| formula | symmetry | theory | bulk modulus B$_{0}$ [GPa] |
|---|---|---|---|
| Mg$_{2}$Te$_{4}$O$_{9}$ | P-3 | ML-DFT (r2SCAN) | 45 |
| Cu$_{6}$Fe$_{3}$S$_{8}$ (copper iron sulfide) | R3m | ML-DFT (r2SCAN) | 76 |